Estimated by a model fitted to DFT

1. SnO$_2$(100)/Ca$_4$P$_2$O(001) stack: ML-estimated r2SCAN+rVV10 interfacial work of separation 0.94 J m⁻²
2. Pt$_3$Ge(101)/Ni$_3$S$_2$(10$\bar{1}$1) stack: ML-estimated r2SCAN+rVV10 interfacial work of separation 1.84 J m⁻²
3. Sb(0001)/Zr(0001) stack: ML-estimated r2SCAN+rVV10 interfacial work of separation 1.8 J m⁻²
4. ZrTe(11$\bar{2}$0)/TaIr$_3$(100) stack: ML-estimated r2SCAN+rVV10 interfacial work of separation 3.39 J m⁻²
5. HfSi$_2$(010)/Cd(10$\bar{1}$0) stack: ML-estimated r2SCAN+rVV10 interfacial work of separation 2.11 J m⁻²
6. K(110) on LaPO4(010) (monazite structure): ML-estimated r2SCAN+rVV10 (remark: this method failed a lab check: a work of adhesion's change between two substrates) interfacial work of separation 0.49 J m⁻²
7. HgPo(100)/Cu$_2$ZnGeSe$_4$(001) stack: ML-estimated r2SCAN+rVV10 (remark: this method failed a lab check: work of separation) interfacial work of separation 0.6 J m⁻²
8. R-3 SbI3(0001) on P-3m1 Sm2O2S(0001): ML-estimated r2SCAN+rVV10 interfacial work of separation 0.37 J m⁻²
9. MoGe$_2$(101)/TiTe$_2$(0001) stack: ML-estimated r2SCAN+rVV10 interfacial work of separation 0.93 J m⁻²
10. LaNi$_2$(110)/InAs(110) stack: ML-estimated r2SCAN+rVV10 (remark: this method failed a lab check: work of separation) interfacial work of separation 2.15 J m⁻²
11. Co$_2$FeSi(111)/BeTe(110) stack: ML-estimated r2SCAN+rVV10 (remark: this method failed a lab check: work of separation) interfacial work of separation 1.92 J m⁻²
12. P63/mmc PtSn(10-11) on Fm-3m Fe3Si(100): ML-estimated r2SCAN+rVV10 interfacial work of separation 3.79 J m⁻²
13. ZrC(100)/Pt$_6$Si$_5$(001) stack: ML-estimated r2SCAN+rVV10 interfacial work of separation 2.62 J m⁻²
14. Cu$_2$ZnSnS$_4$(100)/GaP(100) stack: ML-estimated r2SCAN+rVV10 interfacial work of separation 2.28 J m⁻²
15. Ti$_6$O(0001)/LuS(100) stack: ML-estimated r2SCAN+rVV10 interfacial work of separation 2.28 J m⁻²
16. RuB$_2$(001)/BaPd(010) stack: ML-estimated r2SCAN+rVV10 interfacial work of separation 2.25 J m⁻²
17. NiSb$_2$(010)/Pt(111) stack: ML-estimated r2SCAN+rVV10 interfacial work of separation 2.43 J m⁻²
18. PtP$_2$(100)/SnF$_4$(001) stack: ML-estimated r2SCAN+rVV10 interfacial work of separation 0.46 J m⁻²
19. Fm-3m PbTe(100) on Fm-3m NaBr(100): ML-estimated r2SCAN+rVV10 interfacial work of separation 0.24 J m⁻²
20. Pm-3m SrHg(110) on P-3m1 Ba3MgNb2O9(10-12): ML-estimated r2SCAN+rVV10 (remark: this method failed a lab check: work of separation) interfacial work of separation 1.33 J m⁻²
21. Nb$_3$Pt(100)/K$_3$Bi(0001) stack: ML-estimated r2SCAN+rVV10 (remark: this method failed a lab check: work of separation) interfacial work of separation 1.31 J m⁻²
22. Ce(111) on TaB(101) (CrB structure): ML-estimated r2SCAN+rVV10 (remark: this method has passed no lab check, and failed one on pairs that react) interfacial work of separation 3.54 J m⁻²
23. RuAl(110) on ZnGa$_2$O$_4$(001) (spinel type): ML-estimated r2SCAN+rVV10 (remark: this method failed a lab check: a work of adhesion's change between two substrates) interfacial work of separation 1.4 J m⁻²
24. YGe(010)/Cu$_3$Al(100) stack: ML-estimated r2SCAN+rVV10 interfacial work of separation 2.41 J m⁻²
25. Au(100)/Ru$_7$B$_3$(10$\bar{1}$0) stack: ML-estimated r2SCAN+rVV10 interfacial work of separation 3.08 J m⁻²
26. Y$_2$SiO$_5$(11$\bar{1}$)/LaCuOSe(101) stack: ML-estimated r2SCAN+rVV10 interfacial work of separation 1.33 J m⁻²
27. P63/mmc Tl(0001) on P63/mmc BaAgSb(0001): ML-estimated r2SCAN+rVV10 (remark: this method failed a lab check: work of separation) interfacial work of separation 0.89 J m⁻²
28. Ti$_3$B$_4$(001)/CaSc$_2$O$_4$(100) stack: ML-estimated r2SCAN+rVV10 (remark: this method failed a lab check: work of separation) interfacial work of separation 1.33 J m⁻²
29. Sn(101)/SrTl(110) stack: ML-estimated r2SCAN+rVV10 interfacial work of separation 1.31 J m⁻²
30. Pnma ZrGe(110) on F-43m NdPdBi(110): ML-estimated r2SCAN+rVV10 (remark: this method failed a lab check: work of separation) interfacial work of separation 1.77 J m⁻²
31. Fm-3m BaSe(100) on Fm-3m MgO(100): ML-estimated r2SCAN+rVV10 interfacial work of separation 0.42 J m⁻²
32. tetragonal YSi$_2$(001)/rhombohedral LaAlO$_3$(01$\bar{1}$2) stack: ML-estimated r2SCAN+rVV10 (remark: this method failed a lab check: work of separation) interfacial work of separation 1.64 J m⁻²